Surrogate-model predictions

According to estimated r2SCAN+rVV10, Pnma ZrGe(001) covered by P6_3mc Ru7B3(10-10) has an ideal work of separation of 3.6 J/m2. According to estimated r2SCAN+rVV10, Pb(111) on Nb2C(01−11) (anti-CdI2 structure) (remark: this method has passed no lab check, and failed one on pairs that react) has an ideal work of separation of 1.9 J/m2. At the estimated r2SCAN+rVV10 level, Fm-3m MgO(100) covered by I4/mmm MoSi2(001) (remark: this method failed a lab check: work of separation) shows an ideal work of separation of 0.8 J/m2. At the estimated r2SCAN+rVV10 level, Pca2_1 HfO2(110) covered by Fmmm Cs2P3(100) shows an ideal work of separation of 0.7 J/m2. According to estimated r2SCAN+rVV10, Cmcm ScGe(010) covered by P2_13 RhSi(110) has an ideal work of separation of 2.2 J/m2. At the estimated r2SCAN+rVV10 level, Fd-3m TiW(100) [bcc (100)] covered by Fm-3m ScB12(111) shows an ideal work of separation of 5.6 J/m2. At the estimated r2SCAN+rVV10 level, F-43m ZnTe(111)A covered by P-3m1 BaMg2P2(0001) shows an ideal work of separation of 0.9 J/m2. According to estimated r2SCAN+rVV10, P6/mmm ZrB2(11-20) covered by P-42_1c Pd4Se(100) has an ideal work of separation of 4.4 J/m2. According to estimated r2SCAN+rVV10, the W(110)–Sr-terminated SrSnO3(010) interface (remark: this method failed a lab check: a work of adhesion's change between two substrates) has an ideal work of separation of 1.3 J/m2. According to estimated r2SCAN+rVV10, Fm-3m BaF2(110) covered by R-3c NdAlO3(10-14) has an ideal work of separation of 0.9 J/m2. According to estimated r2SCAN+rVV10, F-43m AlP(111)A covered by Im-3m W(111) (remark: this method failed a lab check: work of separation) has an ideal work of separation of 3.6 J/m2. At the estimated r2SCAN+rVV10 level, Pbcm PbO(100) covered by P6_3/mmc Hf3Al3C5(0001) (remark: this method failed a lab check: work of separation) shows an ideal work of separation of 0.8 J/m2. At the estimated r2SCAN+rVV10 level, Cmc2_1 Zn2PN3(100) covered by C2/m NbTe2(20-1) (remark: this method failed a lab check: work of separation) shows an ideal work of separation of 0.5 J/m2. At the estimated r2SCAN+rVV10 level, Pm-3m TmAu(110) on P-3m1 TiSe2(0001) shows an ideal work of separation of 1.7 J/m2. According to estimated r2SCAN+rVV10, the V(110)–Si-terminated RuSi(111) interface (remark: this method has passed no lab check, and failed one on pairs that react) has an ideal work of separation of 4.5 J/m2. At the estimated r2SCAN+rVV10 level, Fe(110) on BaO(001) (rock salt structure) (remark: this method failed a lab check: a work of adhesion's change between two substrates) shows an ideal work of separation of 0.9 J/m2.